# A fitted model's guesses for possibly hypothetical materials

ML-r2SCAN with HSE06 band edges run on Li₄GeO₄ (space group Cmcm), Ge vacancy (VGe), growth conditions giving the lowest defect formation energy (remark: further charges may be stable) finished: defect formation energy at mid-gap = 4.29 eV
ML-r2SCAN+rVV10 with HSE06 band edges run on KDyS₂ (space group R3̄m), Pr at the Dy position (PrDy), growth conditions giving the lowest defect formation energy (remark: further charges may be stable) finished: defect formation energy at mid-gap = 0.06 eV
ML-r2SCAN with HSE06 band edges run on orthorhombic PbZrO₃, Tl at the Pb position (TlPb), growth conditions giving the lowest defect formation energy (remark: further charges may be stable) finished: defect formation energy at mid-gap = -0.24 eV
an ML model of the study of a defect (r2SCAN+rVV10, against HSE06's band edges) run on InSe (space group P63/mmc), Sn on In's site (remark: further charges may be stable) finished: ΔH_f of the defect at E_F = E_VBM + E_g/2 in its most favorable growth limit = 0.51 eV
an ML model of the study of a defect (r2SCAN+rVV10, against HSE06's band edges) run on Sn₃GeS₄ (space group R3), Mg at an interstitial site (Mgᵢ) (remark: further charges may be stable) finished: ΔH_f of the defect at E_F = E_VBM + E_g/2 in its most favorable growth limit = 2.18 eV
ML-r2SCAN with HSE06 band edges run on orthorhombic Al₂W₃O₁₂, Cl at the O position (ClO), growth conditions giving the lowest defect formation energy (remark: further charges may be stable) finished: defect formation energy at mid-gap = 1.34 eV
ML-r2SCAN with HSE06 band edges run on LuNbO₄ (space group I4₁/a), Ni at the Nb position (NiNb), growth conditions giving the lowest defect formation energy (remark: further charges may be stable) finished: defect formation energy at mid-gap = 0.98 eV
ML-r2SCAN with HSE06 band edges run on BAs (space group F4̄3m), B vacancy (VB), growth conditions giving the lowest defect formation energy (remark: further charges may be stable) finished: defect formation energy at mid-gap = 2.60 eV